Calculated results with some random noise added

When the (Zr(Si) + F(i)) complex in alpha-quartz SiO2 is calculated with approximate hybrid DFT (HSE06) (remark: Zr_Si–F_i can rearrange into a lower defect; F_i can rearrange into a lower defect), the binding energy (positive if they attract) (Fermi level at mid-gap) is 1.12 eV. When the (Al(Zn) + F(O)) complex in InGaZnO4 (indium gallium zinc oxide) (P2/m) (ordered alloy structure) is calculated with approximate hybrid DFT (HSE06), the binding energy (positive if they attract) (between neutral defects) is 0.26 eV. When migration of the nickel interstitial in corundum Al2O3 (R-3c) (q = +2, unpaired electrons: 2) is calculated with approximate DFT (r2SCAN) (remark: By the program's test, r2SCAN's top is a crossing of two electronic states, and not a smooth saddle), the migration barrier (in all three dimensions) is 3.66 eV. When the (Sc(Hf) + Ta(Hf)) complex in HfO2 (hafnium oxide) (Pca21) is calculated with approximate hybrid DFT (HSE06), the transition level above valence band (-1/-2) is 5.48 eV. We ran approximate hybrid DFT (HSE06) on migration of the chlorine interstitial in tetragonal SrTiO3 (I4/mcm) (q = +1) and found that its migration barrier (in all three dimensions) is 1.89 eV. We ran approximate hybrid DFT (HSE06) on the (C(N) + V(N)) complex in h-BN (remark: C_N–v_N(0) has rearranged away from the named sites) and found that its binding energy (positive if they attract) (C_N(-1) + v_N(+1) → C_N–v_N(0)) is 1.89 eV. We ran approximate hybrid DFT (HSE06) on the (Ta(Sn) + V(Sn)) complex in rutile SnO2 (P42/mnm) (remark: Ta_Sn–v_Sn(+2) can rearrange into a lower defect; the host may rearrange around Ta_Sn–v_Sn(+2); a lower state of Ta_Sn–v_Sn(+2) may be missing; Ta_Sn–v_Sn(+1) can rearrange into a lower defect; the host may rearrange around Ta_Sn–v_Sn(+1); Ta_Sn–v_Sn can rearrange into a lower defect) and found that its transition level above valence band (+2/+1) is 1.24 eV. When the (C(Si) + Sb(Si)) complex in diamond cubic Si is calculated with approximate hybrid DFT (HSE06), the binding energy (positive if they attract) (C_Si(0) + Sb_Si(+1) → C_Si–Sb_Si(+1)) is -0.19 eV. When Be on Ga's site next to Cl on O's site in β-Ga2O3 (C2/m) is calculated with approximate hybrid DFT (HSE06), the transition level above valence band (+2/+1) is 0.39 eV. We ran approximate hybrid DFT (HSE06) on the (Be(Ga) + F(N)) complex in wurtzite GaN (P63mc) and found that its binding energy (positive if they attract) (Fermi level at the conduction band's bottom) is 1.11 eV. When migration of the gold interstitial in 4H-SiC (P63mc) (q = -1) is calculated with approximate DFT (r2SCAN), the migration barrier (within the (0 0 1) plane) is 1.68 eV. When Sn on C's site next to a vacancy of C in C (Fd-3m) is calculated with approximate hybrid DFT (HSE06), the binding energy (positive if they attract) (between neutral defects) is 9.9 eV. When Al on Zr's site next to La on Hf's site in HfZrO4 (Pc) (an ordered alloy) is calculated with approximate hybrid DFT (HSE06), the binding energy (positive if they attract) (Fermi level at the conduction band's bottom) is -0.02 eV. We ran approximate hybrid DFT (HSE06) on the (V(Te) + V(Te)) complex in zinc-blende ZnTe (remark: v_Te–v_Te can rearrange into a lower defect) and found that its transition level below conduction band (+4/+2) is 2.09 eV. We ran approximate DFT (r2SCAN) on migration of the hydrogen interstitial in orthorhombic Si2N2O (Cmc21) (q = +1) and found that its migration barrier (along [0 0 1]) is 1.5 eV. We ran approximate hybrid DFT (HSE06) on Ga on Zr's site next to Ge on Zr's site in monoclinic ZrO2 (P21/c) (remark: the host may rearrange around Ga_Zr–Ge_Zr(+1); the host may rearrange around Ga_Zr–Ge_Zr(+2)) and found that its transition level above valence band (+2/+1) is -0.01 eV. We ran approximate DFT (r2SCAN) on migration of the sulfur interstitial in zinc-blende GaP (F-43m) (q = 0) and found that its migration barrier (in all three dimensions) is 0.62 eV. When Ca migration by the interstitial mechanism in LaAlO3 (R-3c) (rhombohedral, charge +2) is calculated with approximate hybrid DFT (HSE06), the migration barrier (along [1 2 -1]) is 1.08 eV. When the (Si(As) + Te(As)) complex in cubic GaAs is calculated with approximate hybrid DFT (HSE06), the binding energy (positive if they attract) (between neutral defects) is 2.1 eV. We ran approximate hybrid DFT (HSE06) on the (Sn(In) + V(As)) complex in CuAu-I ordered In0.5Ga0.5As (ordered alloy structure) and found that its binding energy (positive if they attract) (between neutral defects) is 0.04 eV. We ran approximate hybrid DFT (HSE06) on the (F(O) + N(O)) complex in tetragonal GeO2 and found that its transition level above valence band (+1/0) is 1.91 eV. We ran approximate hybrid DFT (HSE06) on the (P(Si) + V(N)) complex in β-Si3N4 (remark: P_Si–v_N can rearrange into a lower defect) and found that its transition level below conduction band (+2/0) is 3.98 eV. When the (V(Ti) + H(i)) complex in anatase (TiO2) is calculated with approximate hybrid DFT (HSE06) (remark: the host may rearrange around v_Ti–H_i(+1)), the transition level above valence band (+1/-3) is 2.07 eV. We ran approximate DFT (r2SCAN) on Nb migration by the vacancy mechanism in TiN (Fm-3m) (rock-salt, on Ti's site, paired with a vacancy of Ti) and found that its migration barrier (in all three dimensions) is 4.33 eV. When the (Mg(Sc) + N(O)) complex in cubic Sc2O3 is calculated with approximate hybrid DFT (HSE06), the transition level above valence band (+2/+1) is 1.8 eV. When Y on Hf's site next to interstitial H in HfSiO4 (I41/amd) is calculated with approximate hybrid DFT (HSE06), the binding energy (positive if they attract) (between neutral defects) is 6.32 eV. We ran approximate hybrid DFT (HSE06) on the (Br(Te) + V(Cd)) complex in zinc-blende CdTe and found that its binding energy (positive if they attract) (between neutral defects) is 1.64 eV. We ran approximate DFT (r2SCAN) on diffusion of iridium-site silver via iridium vacancies in fcc Ir (Fm-3m) and found that its migration barrier (in all three dimensions) is 2.43 eV. We ran approximate hybrid DFT (HSE06) on the (V(Ge) + Li(i)) complex in diamond-cubic Ge (remark: the atom fills the vacancy) and found that its transition level above valence band (-2/-3) is 0.16 eV. When the (Na(Ca) + H(i)) complex in fluorite CaF2 is calculated with approximate hybrid DFT (HSE06), the transition level above valence band (+1/0) is 0.43 eV. When the (F(O) + Na(Sn)) complex in alpha-SnO (P4/nmm) is calculated with approximate hybrid DFT (HSE06), the binding energy (positive if they attract) (F_O(+1) + Na_Sn(-1) → F_O–Na_Sn(0)) is 0.43 eV. When Li on Mg's site next to a vacancy of O in MgO (Fm-3m) is calculated with approximate hybrid DFT (HSE06), the binding energy (positive if they attract) (Li_Mg(-1) + v_O(+2) → Li_Mg–v_O(+1)) is 1.6 eV.